Estimated by a model fitted to DFT

With estimated HSE06, we obtain for the Sc_Al-H_i pair in corundum (Al2O3) (remark: shallow levels aren't counted) a thermodynamic +1/-1 level above the valence band of 5.21 eV. With ML-predicted HSE06, we obtain for one Li atom in place of a host Al atom paired with one Ag atom in place of a host Al atom at nearest-neighbour distance in wurtzite AlN (remark: shallow levels aren't counted) a ε(-3/-4) above the valence band maximum of 3.54 eV. With ML-estimated HSE06, we obtain for a complex of B substituting for Hf and S at a site normally held by O at nearest-neighbour separation in monoclinic HfO2 (remark: shallow levels aren't counted) a transition level above valence band (+5/+3) of 1.14 eV. With ML-predicted HSE06, we obtain for the Cl_O-Co_i complex in baddeleyite (ZrO2) (remark: shallow levels aren't counted) a position of the -1/-2 level above the VBM of 5.09 eV.